Crystal & Theory & Remark & Elastic modulus [GPa] \\
\hline
non-crystalline Na-Lu-La-O (cation ratio Na:Lu:La = 67:23:10) & ML-r2SCAN+rVV10 & a learned potential made the glass & 52.7 \\